Surrogate-model predictions for real and hypothetical materials

[ML-r2SCAN+rVV10] Fm-3m Ca(111) on P-4m2 InGaSb2(100) [zincblende (110)]: minimum interfacial distance = 2.95 Å
[ML-r2SCAN+rVV10] MgO(100) (Fm-3m)/Cu2CdSiS4(010) (Pmn2_1) interface: minimum interfacial distance = 2.76 Å
[ML-r2SCAN+rVV10] RbYS2(10-14) (R-3m)/BiOI(001) (P4/nmm) interface: minimum interfacial distance = 3.53 Å
[ML-r2SCAN+rVV10] Pa-3 PdSb2(100) on P63/mmc Ti2AlN(0001): minimum interfacial distance = 2.62 Å
[ML-r2SCAN+rVV10] MoGe2(001) (Pnma)/KAuO2(011) (Pmmm) interface: minimum interfacial distance = 1.86 Å
[ML-r2SCAN+rVV10] BaSnO3(110) (Pm-3m)/InPO4(112) (Cmcm) interface: minimum interfacial distance = 2.02 Å
[ML-r2SCAN+rVV10] BaPd(010) (Cmcm)/Sr2Nb5O9(001) (P4/mmm) interface: minimum interfacial distance = 2.67 Å
[ML-r2SCAN+rVV10] Na(110) (Im-3m)/InSe(0001) (P6_3/mmc) interface: minimum interfacial distance = 2.83 Å
[ML-r2SCAN+rVV10] R-3m TlErS2(0001) on Pbca HfO2(011): minimum interfacial distance = 2.67 Å
[ML-r2SCAN+rVV10] Pm-3m NdHg(111) on P42/mnm ZnSb2O6(101): minimum interfacial distance = 2.19 Å
[ML-r2SCAN+rVV10] Ti2C(100) (Fd-3m)/Nb3Pt(100) (Pm-3n) interface, fit 2: minimum interfacial distance = 2.13 Å
[ML-r2SCAN+rVV10] WP2(010) (Cmc2_1)/TbTe(100) (Fm-3m) interface: minimum interfacial distance = 2.66 Å